| Crystal | Method | Ideal work of separation (unrelaxed) [J/m²] |
|---|---|---|
| Cu(111)/monolayer PdSe2 contact | ML-r²SCAN+rVV10 | 1.87 |
| IrO2(110)/monolayer PtSe2 contact | ML-r²SCAN+rVV10 | 0.77 |
| Rh(111)/monolayer InSe contact | ML-r²SCAN+rVV10 | 1.19 |
| Tl(10-10)/monolayer BiOI contact | ML-r²SCAN+rVV10 | 0.32 |
| Al(110)/monolayer phosphorene contact | ML-r²SCAN+rVV10 | 0.93 |
| monolayer WSSe (S side down) on Mg(0001) | ML-r²SCAN+rVV10 | 0.53 |
| monolayer PtTe2 on Pt3Sn(111) | ML-r²SCAN+rVV10 | 1.41 |
| Sb(01-12)/monolayer PtSe2 contact | ML-r²SCAN+rVV10 | 0.39 |
| ZrN(100)/monolayer GeSe contact | ML-r²SCAN+rVV10 | 1.27 |
| RuO2(110)/monolayer MoSe2 contact | ML-r²SCAN+rVV10 | 0.42 |
| Nb(110)/monolayer SnO contact | ML-r²SCAN+rVV10 | 1.57 |
| Pd(100)/monolayer MoS2 contact | ML-r²SCAN+rVV10 | 1.66 |